PbBaSiS4 (P2_1/m, #11) | ML-r2SCAN+rVV10 shifted to the HSE06 gap | birefringence at long wavelengths 0.061
CdMn(CO3)2 (R-3) | ML-r2SCAN+U shifted to the HSE06 gap | birefringence at long wavelengths 0.198
Hf2PdS6 (P-1, #2) | ML-r2SCAN+rVV10 shifted to the HSE06 gap | birefringence at long wavelengths 0.70
NbCaSr2F10 (P4/nbm, #125) | ML-r2SCAN shifted to the HSE06 gap | birefringence at long wavelengths 0.0126
AgFeCrI3Br3 (P2_1/c, #14) | ML-r2SCAN shifted to the HSE06 gap+SOC | birefringence at long wavelengths 0.120
Ru2PtN10H30Cl10 (C2/m, #12) | ML-r2SCAN+rVV10 shifted to the HSE06 gap | birefringence at long wavelengths 0.092
ReCoBr6 (C2/c, #15) | ML-r2SCAN+U+rVV10 shifted to the HSE06 gap | birefringence at long wavelengths 0.138
C18H12CuN6Sn4 (P-1, #2) | ML-r2SCAN+rVV10 shifted to the HSE06 gap | birefringence at long wavelengths 0.257
Rb11SbTe4 (I4/m, #87) | ML-r2SCAN+rVV10 shifted to the HSE06 gap | birefringence at long wavelengths 0.0194
Fe3Sr3AsSi2O14 (P321, #150) | ML-r2SCAN+U shifted to the HSE06 gap | birefringence at long wavelengths 0.040
La2SrSe4 (I-42d, #122) | ML-r2SCAN+rVV10 shifted to the HSE06 gap | birefringence at long wavelengths 0.0219
TiMg4N4 (P-1, #2) | ML-r2SCAN shifted to the HSE06 gap | birefringence at long wavelengths 0.072
Ga6Sr2O11 (Pnnm, #58) | ML-r2SCAN shifted to the HSE06 gap | birefringence at long wavelengths 0.0193
KBiMnBr6 (P-31c) | ML-r2SCAN+U+rVV10 shifted to the HSE06 gap | birefringence at long wavelengths 0.043
hafnium oxydifluoride (HfOF2) (Pbcm, #57) | ML-r2SCAN+rVV10 shifted to the HSE06 gap | birefringence at long wavelengths 0.081
Ga2Se5 (C2/m) | ML-r2SCAN+rVV10 shifted to the HSE06 gap | birefringence at long wavelengths 0.86
K3CuO3Se (R3c) | ML-r2SCAN shifted to the HSE06 gap | birefringence at long wavelengths 0.172
BaCaCu(PO4)2 (P-1) | ML-r2SCAN shifted to the HSE06 gap | birefringence at long wavelengths 0.064
Rb3SrP2O8 (C2/m, #12) | ML-r2SCAN shifted to the HSE06 gap | birefringence at long wavelengths 0.46
MgAg2RuF8 (P2/m) | ML-r2SCAN shifted to the HSE06 gap | birefringence at long wavelengths 0.173
KNbO8P2 (P2_1/c, #14) | ML-r2SCAN shifted to the HSE06 gap | birefringence at long wavelengths 0.056
KTl3S2 (R-3c, #167) | ML-r2SCAN+rVV10 shifted to the HSE06 gap | birefringence at long wavelengths 0.160
C12H18BrSO3 (P1, #1) | ML-r2SCAN+rVV10 shifted to the HSE06 gap | birefringence at long wavelengths 0.174
LaSbSiO6 (P312, #149) | ML-r2SCAN shifted to the HSE06 gap | birefringence at long wavelengths 0.028